Machine-learning estimates, not calculations

monoclinic HfO2, Mo_Hf-Sc_Hf pair by estimated HSE06 (remark: shallow levels aren't counted) -> -1/-2 ionization level above the VBM 4.8 eV
4H-SiC (P63mc), Pt_C substitutional defect with an extra O atom between lattice sites as its nearest neighbour by estimated HSE06 -> equilibrium binding energy at the valence band's top 1.06 eV
sapphire (Al2O3), nearest-neighbour pair of C occupying one Al site and Se on the O sublattice by surrogate HSE06 -> neutral binding energy 1.88 eV
baddeleyite (ZrO2), Ba-on-Zr substitution as a nearest neighbour of substitutional Al on the Zr site by ML-predicted HSE06 -> fixed-charge binding energy (q = -3) 0.57 eV